Estimates, from a fitted model

# ML-estimated volume per atom [Å³]
Al6 Cu1 F4 H10 N4, 9.12
CaAgP3O9, 13.22
K2Cd3C8N8O8, 14.44
B1 C5 Cl5 O4 [P2₁/c], 18.17
Nb2Cu4S11, 21.0
Er1 Nb1 O4, 12.15
As1 Ca2 Gd1 O6, 13.07
F2 Ni1 S6 Te2, 22.5